Estimates, from a fitted model

For each compound: ML-estimated elastic constant C11 [GPa]; ML-estimated bulk modulus K [GPa]; ML-estimated Debye θ [K]
BeSn2 | 100, 60, 273
Ca2.99Mg0.01Bi1.96Al0.04Ge3O12 | 130, 80, 364
LaSb12C4 | 110, 53, 222
Ba3MnCoP2O11 | 130, 80, 356
Ti0.26V0.74 (Im-3m, no. 229) | 180, 140, 340
Cd3PS4F | 72, 45.3, 221
CaNi0.25Mg0.75C2O6 (R-3) | 210, 100, 576
Ag0.92Sb0.08 | 130, 92, 199
Nb0.66Ta0.34 | 260, 180, 259
LaNi0.06Ag0.94 | 62, 49.0, 151
Ba3Nd4O9 (R3, no. 146) | 170, 99, 322
Pb0.9Hg0.1Te (Fm-3m) | 100, 41.3, 163
Co5AgSe8 | 140, 93, 263
Fe2H6Se3O12 | 71, 40.3, 342
GaN0.9O0.1 | 320, 193, 587
CrNiRh | 280, 199, 435
CeCu1.125Ag0.125P2 | 170, 96, 326
Zr2Ti3Ni8 | 220, 162, 335
Ag0.82Co0.18 | 140, 109, 232
CsBaF3 | 66, 36.6, 220
VN2 (P6_222, no. 180) | 520, 272, 828
Ta0.54Al0.09Fe0.111Co0.259 | 330, 221, 318
HgI0.95Cl0.05 | 19, 15.6, 97.0
Al0.2Ni0.8 | 230, 178, 450
HfNiF6 | 74, 26.7, 323
FePt2 | 340, 241, 290
YCO3 | 200, 111, 490
GdAlPt3 | 230, 162, 254
LiMg2Si2BrO9 | 150, 74, 560
Hf0.87Y0.13O1.909 | 380, 187, 456
MnFe4SnB2 | 260, 166, 450
Sb2Re | 220, 119, 278